Values estimated by a neural network for known or invented materials (not simulated directly):

ML-r2SCAN gives Ag2SbTe (P-6m2) an estimated electronic band gap of 0.00 eV.
ML-r2SCAN gives Nb6FeSn (No. 200) a ρ(300 K) of 90 μΩ·cm.
ML-r2SCAN predicts that SiO2/HfO2 (amorphous, oxide dipole layer with Al/Ta = 75/25) (remark: a learned potential made the glass; this method failed a lab check; the HfO2 is largely crystalline) has a threshold-voltage change (ΔVTH) of 0.147 V.
ML-r²SCAN+rVV10 gives the Ca3GeO5 (102) surface (No. 130) a surface formation energy of 1.27 J m-2.
ML-r2SCAN gives the Si3Sb4O12 (110) surface (No. 220) an ionisation energy of 6.48 eV.
ML-r2SCAN predicts that CaHfPd2 (No. 123) has an estimated electronic band gap of 0.00 eV.
ML-HSE06 with spin–orbit coupling predicts that GaN/Mg0.375Zn0.625O on Al0.0625Ga0.9375N(0001) (remark: this method failed a lab check) has a conduction band offset (Mg0.375Zn0.625O relative to GaN) of 0.14 eV.
ML-HSEsol predicts that LiZr2N3 (No. 164) has an enthalpy of formation of -1.59 eV atom⁻¹.
ML-r²SCAN+rVV10 predicts that amorphous silicon boron oxynitride (B/(Si+B) = 0.11, N/(N+O) = 0.08) (remark: a learned potential made the glass) has an energy of formation ΔEf of -2.75 eV atom⁻¹.
ML-r2SCAN predicts that YHTe (No. 49) has an electron effective mass of 0.50 mₑ.
ML-r²SCAN with HSE06's shift gives amorphous Sr61Si22La17 oxide (remark: a learned potential made the glass; this method failed a lab check) an estimated band gap energy by the Tauc method of 4.91 eV.
ML-r2SCAN predicts that the (001) surface of Ca3Mo2O9 (P21/m) has an adsorption energy of OH calculated with the r²SCAN functional of 1.83 eV.
ML-r²SCAN+rVV10 gives the LaNSe2 (100) surface (No. 123) a surface formation energy of 0.35 J m-2.
ML-r2SCAN predicts that Nb in Au at 400 K has a free energy of solute segregation to grain boundaries of -0.22 eV.
ML-r²SCAN+U gives CuPO4·H2O (C2/c) (remark: without LO-TO splitting) a highest Γ-point phonon frequency of 3382 1/cm.
ML-r2SCAN gives CaYNbGe3O11 (P21/m) a total (electronic + ionic) dielectric constant of 12.7.
ML-r²SCAN+U predicts that Rb2ScIF6 (I4/mmm) has a hole effective mass mh* of 6.2 mₑ.
ML-r²SCAN with HSE06 band edges gives interstitial P in GaBP2 (R3m) (in the growth that favours it most) (remark: further charges may be stable) a formation energy with the Fermi level at midgap of 4.69 eV.
ML-r²SCAN+U gives Cu2SrTiO5 (No. 12) (remark: without LO-TO splitting) a highest Γ-point phonon frequency of 739 1/cm.
ML-DD-RSH-CAM gives an antimony-on-selenium substitution in SrSe2 (No. 15) (remark: further charges may be stable) a (0/−) acceptor level above the valence band of 1.30 eV.
ML-r2SCAN predicts that Ba5Co5O14 (No. 164) has a hole effective mass mh* of 8.9 mₑ.
ML-r2SCAN gives Mg2Ru3Ga (P63/mmc) an intraband plasma frequency of 4.14 eV.
an ML model of a dielectric-dependent hybrid with spin–orbit coupling predicts that KNb0.25Sb0.75O3/KTaO3 grown on SrTiO3(001) (remark: this method failed a lab check) has a valence band offset (KNb0.25Sb0.75O3 relative to KTaO3) of -0.30 eV.
ML-r2SCAN gives one scandium and one lutetium atom with their lattice sites swapped in CaLu7Sc7O23 (No. 11) (charge: 0) an antisite pair formation energy (nearby sites) of -0.24 eV.
ML-r2SCAN gives SrMgGe2O6 (No. 15) (remark: without LO-TO splitting) a highest Γ-point phonon frequency of 859 1/cm.
ML-r2SCAN predicts that RbBe2Nb3O10 (No. 15) (evaluated at temperature T = 300 K) has a κL (isotopically pure) of 3.6 W m-1 K-1.
ML-r2SCAN gives amorphous Ta43Ga21Ge18Zr18 oxide (remark: a learned potential made the glass) a static dielectric constant of 14.6.
ML-r2SCAN gives the RbCeSnSe4 (001) surface (No. 125) a surface formation energy of 0.20 J m-2.
ML-r²SCAN+rVV10 predicts that amorphous P0.92Si0.08O2.46 (remark: a learned potential made the glass) has an energy of formation ΔEf of -2.25 eV atom⁻¹.
ML-r²SCAN+rVV10 gives the (010) surface of CaAu (Cmcm) an E_vac − EF of 2.73 eV.
ML-r²SCAN+rVV10 predicts that Mg4CdTe5 (No. 82) (temperature: 300) has an average lattice thermal conductivity κL at 300 K without isotope scattering (Boltzmann transport equation, r2SCAN) of 6.4 W m-1 K-1.
ML-r2SCAN gives Y3P2Se (P-3m1) a G of 60 GPa.